Estimates for ideal, clean interfaces

compound  functional  remark  interface separation energy [J m⁻²]
hexagonal Mg(0001) grown on B20 PdGa(110)  surrogate r2SCAN+rVV10  -  2.36
tetragonal Zr₃Te(100) grown on trigonal Ta₂C(011̄1)  surrogate r2SCAN+rVV10  -  3.09
Cmcm CrB(010) on Fm-3m NdS(100)  surrogate r2SCAN+rVV10  -  2.88
tetragonal Ni₃P(100) grown on tetragonal SrGa₄(112)  surrogate r2SCAN+rVV10  -  2.4
anti-ThCr2Si2-type Gd₂BiO₂(001) grown on tetragonal SrO₂(001)  surrogate r2SCAN+rVV10  this method failed a lab check: work of separation  4.45
orthorhombic LaScO₃(001) grown on cubic SrF₂(110)  surrogate r2SCAN+rVV10  -  1.03
monoclinic Nb₂Se₃(101̄) grown on cubic RuGe(100)  surrogate r2SCAN+rVV10  this method failed a lab check: work of separation  1.2
Fd-3m YPt2(100) on Fd-3m LaRh2(100)  surrogate r2SCAN+rVV10  -  4.34
Pm-3m NdZn(111) on P4/mmm FePt(001)  surrogate r2SCAN+rVV10  -  3.73
cubic LaZn(100) grown on hexagonal MoS₂(0001)  surrogate r2SCAN+rVV10  this method failed a lab check: work of separation  1.43
Pnma Cr3C2(001) on F-43m AlAs(100)  surrogate r2SCAN+rVV10  this method failed a lab check: work of separation  2.71
P4/mmm TiAl(001) on P42/mmc PtS(110)  surrogate r2SCAN+rVV10  this method failed a lab check: work of separation  4.31
orthorhombic Ti₆Ge₅(110) grown on hexagonal NbN(101̄0)  surrogate r2SCAN+rVV10  -  2.66
P63/mmc Nb4AlC3(0001) on Cccm SrGa2Te4(010)  surrogate r2SCAN+rVV10  this method failed a lab check: work of separation  1.41
cubic TiC(100) grown on Pu2C3-type Y₂C₃(100)  surrogate r2SCAN+rVV10  -  1.8
P6/mmm ThNi2(10-10) on Fddd TiGe2(111)  surrogate r2SCAN+rVV10  -  3.85
F-43m BeSe(100) on 4H SiC(11-20)  surrogate r2SCAN+rVV10  -  1.84
tetragonal AlGaAs₂(001) [zincblende (100)] grown on cubic RbF(100)  surrogate r2SCAN+rVV10  -  0.55
hexagonal ZrB₂(112̄0) grown on cubic BaO(100)  surrogate r2SCAN+rVV10  this method failed a lab check: work of separation  1.49
cubic BaSnO₃(100) grown on tetragonal CaO₂(001)  surrogate r2SCAN+rVV10  -  0.95
fcc Pd(100) grown on FeB-type ZrGe(010)  surrogate r2SCAN+rVV10  -  4.01
orthorhombic Ti₃B₄(001) grown on cubic TiRu(111)  surrogate r2SCAN+rVV10  -  4.09
Fddd TiSi2(010) on I4/mcm TiSb2(112)  surrogate r2SCAN+rVV10  -  2.03
L12 VIr₃(100) grown on hexagonal LaSeF(101̄0)  surrogate r2SCAN+rVV10  this method failed a lab check: work of separation  0.99
trigonal CaMg₂Bi₂(101̄1) grown on monoclinic Y₂Si₂O₇(110)  surrogate r2SCAN+rVV10  -  0.86
orthorhombic BaCl₂(100) grown on orthorhombic PbCl₂(100)  surrogate r2SCAN+rVV10  -  0.46
trigonal TiSe₂(0001) grown on fcc Al(111)  surrogate r2SCAN+rVV10  -  0.79
GaSe(0001) [P6₃/mmc] grown on hexagonal ZnO(0001)B  surrogate r2SCAN+rVV10  -  0.56
CsCl-type PrHg(111) grown on CsCl-type NdHg(111)  surrogate r2SCAN+rVV10  -  2.39
rhombohedral MoB₂(101̄1) grown on tetragonal CuAu(001)  surrogate r2SCAN+rVV10  -  4.01
tetragonal HfH₂(101) grown on chalcopyrite MgGeP₂(001)  surrogate r2SCAN+rVV10  this method failed a lab check: work of separation  2.19
hexagonal TaB₂(101̄1) grown on rhombohedral Bi(011̄2)  surrogate r2SCAN+rVV10  -  1.3